NbSe2(0001) on ferroelectric orthorhombic HfO2(210)
functional: ML-r2SCAN+rVV10 with HSE06 band edges
remark: this method failed a lab check
electron barrier: 4.3 eV

Co2Si(001) on CuScS2(11-20)
functional: ML-r2SCAN+rVV10 with HSE06 band edges
remark: this method failed a lab check
electron barrier: 0.8 eV

P4/mmm CuAu(101) on Pnma YScO3(110)
functional: ML-r2SCAN+rVV10 with HSE06 band edges
remark: this method failed a lab check
electron barrier: 3.4 eV

HfB12(110) on NdScO3(100), coincidence cell 2
functional: ML-r2SCAN+rVV10 with HSE06 band edges
remark: this method failed a lab check; 4f levels left out
electron barrier: 2.2 eV

SrSn(010) on K2Se(111)
functional: ML-r2SCAN+rVV10 with HSE06 band edges
remark: this method failed a lab check
electron barrier: 0.0 eV

R-3m PdCoO2(01-12) on Pmn21 AgCu2PS4(010)
functional: ML-r2SCAN+rVV10 with HSE06 band edges
remark: this method failed a lab check
electron barrier: 1.5 eV

ZrRh3(110) on MgTiO3(01-12)
functional: ML-r2SCAN+rVV10 with HSE06 band edges
remark: this method failed a lab check
electron barrier: 1.3 eV

ErSb(100) on BAs(110)
functional: ML-r2SCAN+rVV10 with HSE06 band edges
remark: this method failed a lab check; 4f levels left out
electron barrier: 1.3 eV

PtCoO2(11-20) on BaGeO3(001)
functional: ML-r2SCAN+rVV10 with HSE06 band edges
remark: this method failed a lab check
electron barrier: 1.7 eV

Cu(100) on Ag2ZnSiS4(010)
functional: ML-r2SCAN+rVV10 with HSE06 band edges
remark: this method failed a lab check
electron barrier: 1.2 eV

monoclinic MoO2(10-1) on Y3TaO7(110)
functional: ML-r2SCAN+rVV10 with HSE06 band edges
remark: this method failed a lab check
electron barrier: 1.8 eV

SrNbO3(100) on Ag2BaGeS4(001)
functional: ML-r2SCAN+rVV10 with HSE06 band edges
remark: this method failed a lab check
electron barrier: 0.1 eV

Hf2Te(100) on GaF3(10-14), coincidence cell 2
functional: ML-r2SCAN+rVV10 with HSE06 band edges
remark: this method failed a lab check
electron barrier: 0.8 eV

hexagonal Co(0001) on Te4O9(0001)
functional: ML-r2SCAN+rVV10 with HSE06 band edges
remark: this method failed a lab check
electron barrier: 0.7 eV

Hf3Ge2(100) on RuIn3(100)
functional: ML-r2SCAN+rVV10 with HSE06 band edges
remark: this method failed a lab check
electron barrier: 0.2 eV

TaAs(001) on Ba3In2O6(001)
functional: ML-r2SCAN+rVV10 with HSE06 band edges
remark: this method failed a lab check
electron barrier: -0.4 eV

R-3m PtCoO2(0001) on R-3 CaPtF6(01-12)
functional: ML-r2SCAN+rVV10 with HSE06 band edges
remark: this method failed a lab check
electron barrier: 1.4 eV

Fd-3m PrMg2(100) on P-3m1 SrZn2P2(10-11)
functional: ML-r2SCAN+rVV10 with HSE06 band edges
remark: this method failed a lab check; 4f levels left out
electron barrier: 0.5 eV

hexagonal C(0001) on NiO(100)
functional: ML-r2SCAN+rVV10 with HSE06 band edges
remark: this method failed a lab check
electron barrier: 3.1 eV

Fd-3m HfW2(110) on I4/mmm Sr2TiO4(001)
functional: ML-r2SCAN+rVV10 with HSE06 band edges
remark: this method failed a lab check
electron barrier: -0.1 eV

PrMg2(111) on NdOBr(001)
functional: ML-r2SCAN+rVV10 with HSE06 band edges
remark: this method failed a lab check; 4f levels left out
electron barrier: 0.9 eV

YGe3(021) on CeO2(111)
functional: ML-r2SCAN+rVV10 with HSE06 band edges
remark: this method failed a lab check
electron barrier: 0.8 eV

P4/nmm HfSiS(001) on Fm-3m CaO(100), fit 2
functional: ML-r2SCAN+rVV10 with HSE06 band edges
remark: this method failed a lab check
electron barrier: 4.4 eV

Mg(0001) on Lu2O3(110)
functional: ML-r2SCAN+rVV10 with HSE06 band edges
remark: this method failed a lab check
electron barrier: 1.3 eV

ScAs(100) on Na2PtO2(011)
functional: ML-r2SCAN+rVV10 with HSE06 band edges
remark: this method failed a lab check
electron barrier: 2.0 eV

Fe2B(101) on NdSF(001)
functional: ML-r2SCAN+rVV10 with HSE06 band edges
remark: this method failed a lab check; 4f levels left out
electron barrier: -0.1 eV

NiSb(0001) on RuS2(100)
functional: ML-r2SCAN+rVV10 with HSE06 band edges
remark: this method failed a lab check
electron barrier: 0.2 eV

WB2(0001) on MgAl2O4(100), coincidence cell 2
functional: ML-r2SCAN+rVV10 with HSE06 band edges
remark: this method failed a lab check
electron barrier: 2.9 eV

Ccce AuSn4(001) on Fm-3m SrO(100)
functional: ML-r2SCAN+rVV10 with HSE06 band edges
remark: this method failed a lab check
electron barrier: 2.0 eV

ZrIr3(100) on Lu2Si2O7(010)
functional: ML-r2SCAN+rVV10 with HSE06 band edges
remark: this method failed a lab check
electron barrier: 2.4 eV

Nb4AlC3(0001) on LuVO4(100)
functional: ML-r2SCAN+rVV10 with HSE06 band edges
remark: this method failed a lab check
electron barrier: 0.4 eV

SrTl(110) on CaSO4(010)
functional: ML-r2SCAN+rVV10 with HSE06 band edges
remark: this method failed a lab check
electron barrier: 2.0 eV